| Formula | Symmetry | System | Functional | Formation energy of a close antisite pair [eV] |
|---|---|---|---|---|
| LaRh3 | Fm-3m | La and Rh on each other's sites, charge: 0 | ML-DFT (r2SCAN) | 2.2 |
| ScPdP | P-6m2 | Pd and Sc on each other's sites, charge: 0 | ML-DFT (r2SCAN) | 3.7 |